Estimates for ideal, clean interfaces

tetragonal ZrH2(112) on CsCl-type HoHg(110) by surrogate r2SCAN+rVV10 => work of interfacial separation 2.11 J/m2
α-Th(100) on tetragonal BaTiO3(100) by surrogate r2SCAN+rVV10 (remark: this method failed a lab check: work of separation) => work of interfacial separation 2.27 J/m2
hexagonal AlB2(0001) on orthorhombic K2PtS2(001) by surrogate r2SCAN+rVV10 (remark: this method failed a lab check: work of separation) => work of interfacial separation 0.49 J/m2
P213 CoSi(110) on Pnma GaO2H(100) by surrogate r2SCAN+rVV10 (remark: this method failed a lab check: work of separation) => work of interfacial separation 0.53 J/m2
F-43m InAs(111)A on R-3m Ca2AsI(0001) by surrogate r2SCAN+rVV10 => work of interfacial separation 0.54 J/m2
Ni(111) on top of NbC(110) (rock salt type) by surrogate r2SCAN+rVV10 (remark: this method has passed no lab check, and failed one on pairs that react) => work of separation (WoS) 4.41 J/m2
orthorhombic GeSe(100) on hexagonal Nd2O3(01-11) by surrogate r2SCAN+rVV10 => work of interfacial separation 0.65 J/m2
hexagonal BaAgSb(0001) on ilmenite-type CaSnO3(0001) by surrogate r2SCAN+rVV10 => work of interfacial separation 0.99 J/m2
Zr(0001) on top of Pt-terminated PtCoO2(0001) (delafossite type) by surrogate r2SCAN+rVV10 (remark: this method has passed no lab check, and failed one on pairs that react) => work of separation (WoS) 6.91 J/m2
tetragonal AcOBr(001) on cubic SrZrO3(100) by surrogate r2SCAN+rVV10 => work of interfacial separation 0.37 J/m2
Ir(111) on top of YB6(111) (calcium hexaboride type) by surrogate r2SCAN+rVV10 (remark: this method has passed no lab check, and failed one on pairs that react) => work of separation (WoS) 3.53 J/m2
P63/mmc MnTe(10-10) on P42/mnm TiO2(110) by surrogate r2SCAN+rVV10 => work of interfacial separation 0.75 J/m2